At the ML-r2SCAN level, largely disordered Zr3Ir in contact with ZrO2, interfacial oxygen 4.5 nm⁻² (remark: a learned potential made the glass) shows a work per unit area to separate the interface without relaxation of 4.09 J/m^2. According to ML-r2SCAN, CrY in contact with SiO2 (remark: a learned potential made the glass) has a work per unit area to separate the interface without relaxation of 2.91 J/m^2.